Neural-network predictions.

| Formula | Space group | Functional | SOC-corrected cohesive energy [eV/atom] |
|---|---|---|---|
| Ir6SiSb | Pm-3 | ML-r2SCAN | 5.84 |
| LiAc2Hf2CuO7 | P3m1 | ML-r2SCAN | 6.54 |
| Y6Ir2In | Immm | ML-r2SCAN | 5.07 |
| Ba2NbCo2BiO9 | C2/m | ML-r2SCAN | 5.31 |